Surrogate-model predictions

When interstitial Co, q = +1 in zinc-blende ZnTe is calculated with ML-HSE06, the migration barrier is 0.47 eV.
We ran ML-estimated r2SCAN on interstitial Cu atoms carrying total charge +2 in SiC (3C) and found that its energy barrier for diffusion (excluding formation) is 1.92 eV.